Machine-learning estimates, not calculations

We ran ML-HSE06 hybrid DFT on Al on Zr's site next to interstitial O in monoclinic ZrO2 (space group P21/c) and found that its binding energy of the complex (> 0 is attractive) for Fermi level at the host's own trapped hole's level is 0.88 eV.
When N on C's site next to Ti on C's site in 4H-SiC (space group P63mc) is calculated with ML-predicted HSE06 hybrid DFT (remark: shallow levels aren't counted), the (+3/+2) level relative to the valence band maximum is 0.06 eV.
When the Al_Y-C_i complex in cubic yttrium(III) oxide (space group Ia-3) is calculated with estimated HSE06 hybrid DFT (remark: shallow levels aren't counted), the (+4/+2) level relative to the valence band maximum is 2.34 eV.
When Br on O's site next to interstitial F in α-quartz SiO2 (space group P3221) is calculated with ML-predicted HSE06 hybrid DFT (remark: shallow levels aren't counted), the (+1/0) level relative to the valence band maximum is 0.67 eV.
When the S_O-F_i complex in HfO2 (hafnium dioxide) (space group Pca2_1) is calculated with ML-HSE06 hybrid DFT, the binding energy of the complex (> 0 is attractive) for neutral pair from neutral constituents is 1.21 eV.
When the F_O-Fe_Si complex in Si2N2O (disilicon dinitride oxide) (space group Cmc2_1) is calculated with estimated HSE06 hybrid DFT, the binding energy of the complex (> 0 is attractive) for F_O^{0} + Fe_Si^{-1} -> (F_O-Fe_Si)^{-1} is 2.53 eV.
We ran surrogate HSE06 hybrid DFT on Nb on Ge's site next to Si on O's site in rutile GeO2 (space group P42/mnm) and found that its binding energy of the complex (> 0 is attractive) for Nb_Ge^{+1} + Si_O^{+6} -> (Nb_Ge-Si_O)^{+7} is -1.5 eV.
We ran estimated HSE06 hybrid DFT on the C_N-Ti_B complex in BN (boron nitride) (space group F-43m) (remark: shallow levels aren't counted) and found that its (+1/0) level relative to the valence band maximum is 0.08 eV.
We ran ML-estimated HSE06 hybrid DFT on Re on Hf's site next to interstitial K in HfZrO4 (space group Pc) (an ordered alloy) and found that its binding energy of the complex (> 0 is attractive) for neutral pair from neutral constituents is 1.31 eV.
We ran surrogate HSE06 hybrid DFT on the F_Se-Li_i complex in 2H-tungsten(IV) selenide (space group P6_3/mmc) and found that its binding energy of the complex (> 0 is attractive) for F_Se^{+1} + Li_i^{+1} -> (F_Se-Li_i)^{+2} is -0.32 eV.
We ran surrogate HSE06 hybrid DFT on the Be_Ge-O_i complex in Ge (germanium) and found that its binding energy of the complex (> 0 is attractive) for Fermi energy at the conduction band edge is 0.45 eV.
We ran ML-HSE06 hybrid DFT on the In_Al-Si_Al complex in alpha-aluminium oxide (space group R-3c) (remark: shallow levels aren't counted) and found that its (+1/-1) level relative to the valence band maximum is 6.77 eV.
We ran ML-predicted HSE06 hybrid DFT on the B_Hf-Sc_Hf complex in zircon-type hafnium(IV) silicate (remark: shallow levels aren't counted) and found that its (-3/-4) level relative to the valence band maximum is 6.97 eV.
We ran surrogate HSE06 hybrid DFT on a substitutional Pd impurity next to interstitial vanadium in Si (elemental silicon) and found that its binding energy of the complex (> 0 is attractive) for Pd_Si^{-1} + vanadium_i^{0} -> (Pd_Si-vanadium_i)^{-1} is 1.51 eV.
When the Al_Zn-Fe_Ga complex in InGaZnO4 (indium gallium zinc oxide) (space group P2/m) (an ordered alloy) is calculated with ML-predicted HSE06 hybrid DFT, the binding energy of the complex (> 0 is attractive) for Al_Zn^{+1} + Fe_Ga^{+1} -> (Al_Zn-Fe_Ga)^{+2} is -0.25 eV.
When Sc migration by the interstitial mechanism in BeO (space group P63mc) (wurtzite, charge +1) is calculated with ML-predicted r2SCAN meta-GGA, the migration barrier is 1.31 eV.
When the As_O-Sr_La complex in A-type lanthanum(III) oxide is calculated with ML-estimated HSE06 hybrid DFT (remark: shallow levels aren't counted), the (+2/0) level relative to the valence band maximum is 2.32 eV.
We ran ML-predicted r2SCAN meta-GGA on Br diffusing interstitially in AlAs (aluminium arsenide) (1+ charge state) and found that its migration barrier is 1.32 eV.
When the I_O-Si_La complex in rhombohedral perovskite lanthanum aluminum oxide is calculated with estimated HSE06 hybrid DFT (remark: shallow levels aren't counted), the (+4/+2) level relative to the valence band maximum is 0.64 eV.
We ran estimated HSE06 hybrid DFT on the Hf_Zn-Sn_Zn complex in ZnO (zinc monoxide) (remark: shallow levels aren't counted) and found that its (+3/+2) level's depth below the conduction band minimum is 0.94 eV.
We ran estimated HSE06 hybrid DFT on Mn on Ti's site next to interstitial O in rutile TiO2 (space group P42/mnm) (remark: shallow levels aren't counted) and found that its (+2/+1) level's depth below the conduction band minimum is 2.75 eV.
When Mn on Al's site next to P on N's site in wurtzite AlN (space group P63mc) is calculated with ML-predicted HSE06 hybrid DFT (remark: shallow levels aren't counted), the (0/-1) level's depth below the conduction band minimum is 2.74 eV.
We ran surrogate HSE06 hybrid DFT on the Bi_C-Sn_C complex in C (carbon) (space group Fd-3m) and found that its binding energy of the complex (> 0 is attractive) for Bi_C^{0} + Sn_C^{0} -> (Bi_C-Sn_C)^{0} is -1.32 eV.
We ran ML-estimated HSE06 hybrid DFT on the Cd_Ga-Li_Ga complex in GaAs (gallium monoarsenide) (remark: shallow levels aren't counted) and found that its (0/-1) level's depth below the conduction band minimum is 1.22 eV.